monoclinic SnAuSbSe3 [P21/m]; ML-r2SCAN+rVV10 shifted to the HSE06 gap; direct-transition absorption coefficient α(589 nm): 54 per μm